| Crystal | Functional | Grain boundary segregation free energy [eV] |
|---|---|---|
| Cd in Cu at 450 K | ML-r²SCAN | -0.52 |
| Se dissolved in Co (hcp) at 800 K | ML-r²SCAN | -0.70 |
| Tc in Ir at 650 K | ML-r²SCAN | -0.06 |
| gallium in copper at 800 K | ML-r²SCAN | -0.22 |
| lanthanum in titanium at 400 K | ML-r²SCAN | -0.48 |
| Ir in Ru at 700 K | ML-r²SCAN | -0.16 |
| cobalt in ruthenium at 600 K | ML-r²SCAN | -0.33 |
| Cr in W at 900 K | ML-r²SCAN | -0.58 |
| C in hcp Co at 700 K | ML-r²SCAN | -0.55 |
| lanthanum in silver at 550 K | ML-r²SCAN | -0.94 |
| indium in copper at 500 K | ML-r²SCAN | -0.56 |
| boron in tungsten at 800 K | ML-r²SCAN | -3.40 |
| rhodium in nickel at 650 K | ML-r²SCAN | -0.25 |
| Rh in Ru at 400 K | ML-r²SCAN | -0.20 |
| sulfur in nickel at 900 K | ML-r²SCAN | -1.19 |
| Sc in Cu at 500 K | ML-r²SCAN | -0.84 |
| lithium in silver at 650 K | ML-r²SCAN | -0.09 |
| tin in copper at 700 K | ML-r²SCAN | -0.61 |
| Be in Ni at 450 K | ML-r²SCAN | -0.39 |
| Tl in Ni at 900 K | ML-r²SCAN | -0.96 |
| arsenic in rhodium at 400 K | ML-r²SCAN | -0.91 |
| titanium in rhodium at 550 K | ML-r²SCAN | -0.16 |
| Si in Ni at 800 K | ML-r²SCAN | -0.39 |
| boron in gold at 650 K | ML-r²SCAN | -0.23 |
| Cr in Mo at 500 K | ML-r²SCAN | -0.43 |
| carbon in platinum at 850 K | ML-r²SCAN | -0.31 |
| Nb in Pt at 900 K | ML-r²SCAN | -0.04 |
| tellurium in copper at 400 K | ML-r²SCAN | -0.97 |
| rhodium in aluminum at 500 K | ML-r²SCAN | -0.51 |
| manganese in gold at 450 K | ML-r²SCAN | -0.05 |
| gold in copper at 900 K | ML-r²SCAN | -0.32 |